Machine-learning estimates, not calculations

Crystal  Symmetry  System  Theory  Remark  Result
4H-silicon carbide  -  O-for-Si substitution next to a Ge-for-Si substitution (OSi–GeSi)  ML-HSE06  -  pair binding energy ((Ge_Si-O_Si)²⁻ formed from Ge_Si⁰ + O_Si²⁻, positive if bound) 0.26 eV
anatase titanium dioxide  I41/amd, #141  P-for-Ti substitution next to a F-for-O substitution (PTi–FO)  ML-estimated HSE06  -  pair binding energy ((F_O-P_Ti)²⁺ formed from F_O⁺ + P_Ti⁺, positive if bound) 0.05 eV
carbon (C)  Fd-3m, #227  interstitial N next to substitutional Si (N_i–Si_C)  estimated HSE06  -  pair binding energy (neutral pair from neutral constituents, positive if bound) 0.29 eV
diamond-cubic germanium  -  migration of the Sn_Ge–V_Ge pair, singly positive  ML-predicted HSE06  -  migration barrier 1.22 eV
hexagonal lanthanum oxide  P-3m1, #164  O self-interstitial next to a Fe-for-La substitution (O_i–Fe_La)  estimated HSE06  -  pair binding energy ((Fe_La-O_i)³⁻ formed from Fe_La⁻ + O_i²⁻, positive if bound) 0.37 eV
ordered crystalline IGZO  -  migration of the Ar interstitial, net charge 0  ML-predicted HSE06  -  migration barrier 0.97 eV
alpha-tin monoxide  -  Sn monovacancy next to a Te-for-O substitution (VSn–TeO)  estimated HSE06  -  pair binding energy ((Te_O-V_Sn)⁰ formed from Te_O⁰ + V_Sn²⁻ + 2 h⁺, positive if bound) 2.03 eV
wurtzite gallium nitride  P63mc, #186  Li-for-Ga substitution next to a Hf-for-Ga substitution (LiGa–HfGa)  surrogate HSE06  -  pair binding energy ((Hf_Ga-Li_Ga)⁻ formed from Hf_Ga⁺ + Li_Ga²⁻, positive if bound) 1.19 eV
2H-molybdenum disulfide  -  interstitial H next to a Ga-for-Mo substitution (H_i–Ga_Mo)  surrogate HSE06  shallow levels aren't counted  trap level E_t − E_v (−/2−) 0.87 eV
wurtzite ZnO  P63mc  Ga on Zn's site next to P on Zn's site  surrogate HSE06  shallow levels aren't counted  trap level E_t − E_v (4+/2+) 1.33 eV
β-gallium oxide  -  migration of the Cd interstitial, doubly positive  ML-HSE06  -  migration barrier 0.59 eV
wurtzite aluminum nitride  -  Sn-for-Al substitution next to a Si-for-N substitution (SnAl–SiN)  ML-estimated HSE06  -  pair binding energy ((Si_N-Sn_Al)²⁻ formed from Si_N⁻ + Sn_Al⁻, positive if bound) 0.59 eV
zinc-blende SiGe  F-43m  interstitial Fe next to interstitial O, an ordered alloy  ML-estimated HSE06  -  pair binding energy ((Fe_i-O_i)⁺ formed from Fe_i⁺ + O_i⁰, positive if bound) 0.41 eV
zinc-blende gallium arsenide  F-43m, #216  Na-for-Ga substitution next to a Cu-for-Ga substitution (NaGa–CuGa)  estimated HSE06  -  pair binding energy ((Cu_Ga-Na_Ga)⁻ formed from Cu_Ga⁰ + Na_Ga⁻, positive if bound) 0.43 eV
C54 titanium disilicide  -  migration of the Co_Si–V_Si pair  ML-estimated r2SCAN  -  migration barrier 1.13 eV
zinc-blende AlAs  F-43m  Hf on Al's site next to Nb on Al's site  estimated HSE06  shallow levels aren't counted  trap level E_t − E_v (2+/+) 0.72 eV
cuprite cuprous oxide  -  migration of the Mn interstitial, doubly positive  ML-estimated r2SCAN  -  migration barrier 0.44 eV
tetragonal zirconia  -  migration of the Ti interstitial, doubly positive  surrogate r2SCAN  -  migration barrier 2.12 eV
monoclinic hafnium oxide  -  interstitial N next to interstitial Co (N_i–Co_i)  ML-HSE06  -  pair binding energy ((Co_i-N_i)⁴⁺ formed from Co_i²⁺ + N_i²⁺, positive if bound) -0.58 eV
diamond cubic Si  Fd-3m  interstitial C next to interstitial Si  ML-predicted HSE06  -  pair binding energy (Fermi level at the conduction band minimum, positive if bound) 3.09 eV
zinc-blende boron arsenide  -  migration of the Ti_B–V_B pair, doubly positive  ML-HSE06  -  migration barrier 3.98 eV
zinc-blende ZnTe  -  P-for-Te substitution next to a N-for-Te substitution (PTe–NTe)  ML-HSE06  -  pair binding energy ((N_Te-P_Te)²⁻ formed from N_Te⁻ + P_Te⁻, positive if bound) -0.23 eV
CuAu-I ordered InGaAs2  -  Mg-for-Ga substitution next to a Li-for-Ga substitution (MgGa–LiGa), modeled as an ordered alloy  ML-estimated HSE06  shallow levels aren't counted  trap level E_t − E_v (−/2−) 0.33 eV
zinc-blende boron nitride  -  migration of the Nb_B–V_B pair, singly negative  estimated r2SCAN  -  migration barrier 3.8 eV